Calculated results with some random noise added

When the first-neighbour pair formed by the Sn-on-Hf substitution and the Ta-on-Hf substitution in monoclinic HfO2 (P21/c) is calculated with approximate HSE06 (remark: some electrons of Sn_Hf–Ta_Hf(-2) may be the host's own; some electrons of Sn_Hf–Ta_Hf(-3) may be the host's own), the transition level for -2/-3 relative to the VBM is 6.06 eV.
We ran approximate HSE06 on a complex of nitrogen replacing an oxygen atom and a vacancy on the oxygen site in hexagonal La2O3 (P-3m1) (remark: N_O–v_O(+6) has rearranged away from the named sites; N_O–v_O(+6) may not be converged; a level of N_O–v_O may be missing) and found that its energy of the +6/+4 transition above the valence band top is 1.18 eV.